Properties predicted by machine learning for known or invented materials (not calculations).

Q: What does ML-r²SCAN give for amorphous Ge26Sr12Te39S23 (remark: a learned potential made the glass)?
A: The dielectric constant κ (static) is 19.

Q: What does an ML model of a dielectric-dependent hybrid + spin-orbit coupling give for the YGa$_{0.25}$Sc$_{0.75}$O$_3$/KNbO$_3$ heterojunction on LSAT(001) (remark: this method failed a lab check)?
A: The band offset VBM(YGa$_{0.25}$Sc$_{0.75}$O$_3$) − VBM(KNbO$_3$) is 0.0 eV.

Task: estimate the ML-r2SCAN+rVV10 result for Zn(10-10)/ML α-In$_2$Se$_3$ (tetrahedral In down).
Answer: work per unit area to rigidly separate the interface 0.3 J/m2

Task: estimate the ML-r²SCAN result for a neutral missing Hf atom in tetragonal Hf2 Ir1 Nb1 in No. 123 (Hf-rich).
Answer: defect formation enthalpy ΔH$_f$ 3.1 eV

Task: estimate the ML-r²SCAN result for gold dissolved at low concentration in cubic Nb in No. 229.
Answer: solution energy referenced to the solute's elemental chemical potential -0.7 eV

Task: estimate the ML-r²SCAN result for V3Sn in Pm-3n.
Answer: E$_f$ -0.1 eV atom⁻¹

Q: What does ML-r2SCAN+D4 give for monoclinic In1 La1 N7 Nb3 in No. 15?
A: The modulus of elasticity in shear is 40 GPa.

Q: What does ML-r2SCAN with HSE06 band edges give for a Ge-on-P antisite in orthorhombic Ge1 Mg1 P2 in No. 33 (remark: further charges may be stable)?
A: The ε(0/1−) − E$_v$ is 1.0 eV.